Rb6Na2MnW6O24·12H2O (space group No. 166)
functional: ML-r2SCAN+U
effective mass (holes): 16.8 m_0